README: all listed values are machine-learned estimates of what the stated method would give and should not be cited as calculations or measurements. Some random noise has been added.

For the separation energy per unit area (after relaxation, impurity kept on the side that minimizes the energy) for an overlayer of TiN(001) on α-MoB-type MoB(112) with F at an areal density of 5.2 nm^-2 at the buried interface (remark: not checked against measurements), the ML-estimated r2SCAN value is 0.3 J/m².
If you need the association energy (energy released on pairing, with all species neutral) for Cr on the Si sublattice as a nearest neighbour of an interstitial Nb atom in SiGe, ML-estimated HSE06 gives 2.6 eV.
For a system consisting of In(101) bonded to Al2O3(100) (β-gallia structure) with O at a dose of 2.3e14 cm^-2 in between (remark: this method failed a lab check: a work of adhesion's change between two substrates), the ML-estimated r2SCAN+rVV10 work of separation (relaxed separated slabs minus the joined interface, per unit area, with the impurity on its preferred side) is 0.7 J/m².
The ML-estimated HSE06 value of the binding energy (neutral pair relative to its separate neutral parts, positive if bound) for Y on a host lattice site and substitutional Cr on the Si site in adjacent positions in the Si (Fd-3m) lattice is 2.71 eV.
For the association energy (energy released on pairing, with all species neutral) for the first-neighbour pair formed by the Sb_Si substitutional defect and an interstitial Li atom in silicon, the ML-estimated HSE06 value is -0.1 eV.
Our ML-estimated r2SCAN+rVV10 estimate of the interfacial work of separation for the Cd(0001)/B-ended aluminium diboride-type AlB2(0001) stack with F at 1.8 atoms per nm² between the layers (remark: this method has passed no lab check, and failed one on pairs that react) is 1.01 J/m².
The ML-estimated r2SCAN result for the segregation energy (final minus initial energy as the dopant leaves the semiconductor interior for the best interface site) of S on a host lattice site at the interface between IrSi and Si(110) (remark: an idealized interface) is -2.45 eV.
For wurtzite BeO containing a single O interstitial and one Cd atom in place of a host Be atom as nearest neighbours, ML-estimated HSE06 gives the neutral-pair binding energy (positive when the pair is more stable than its separate neutral parts) as 1.1 eV.
Q: What is the ML-estimated HSE06 binding energy (cost of moving the two defects far apart, all species neutral) for the 1NN complex of the Si_In substitutional defect with the N interstitial in zinc-blende InP? A: 2.2 eV.
We report the ML-estimated HSE06 binding energy (neutral pair relative to its separate neutral parts, positive if bound) for substitutional Ta next to substitutional Ag on the Ge site in germanium as 1.2 eV.
If you need the neutral-state binding energy for one F atom in place of a host O atom in the first coordination shell of the B interstitial in θ-Al2O3, ML-estimated HSE06 gives 0.1 eV.
This section concerns Mo(110) bonded to N-ended Ta2N(11-21) (ε-Fe2N structure) with Cl at a coverage of 1/3 ML in between (remark: this method has passed no lab check, and failed one on pairs that react), whose relaxed work of separation (cost per unit area of detaching the film, with the impurity on the more favourable face) in ML-estimated r2SCAN+rVV10 is 0.5 J/m2.
The ML-estimated HSE06 value of the pair binding energy for C with the Nb_C substitutional defect sitting right next to substitutional Mn on the C site (remark: all defects neutral) is 4.75 eV.
Here the interfacial work of separation (both surfaces relaxed, impurity retained by the one that binds it more strongly) for the Fe(110)/SrF2(111) (fluorite structure) interface with 1/3 ML of Cl (remark: not checked against measurements) is given by ML-estimated r2SCAN as 0.2 J/m2.
For a pair of adjacent defects in germanium comprising the Ru interstitial and Se on a host lattice site (remark: all defects neutral), we find the ML-estimated HSE06 pairwise binding energy to be 1.1 eV.
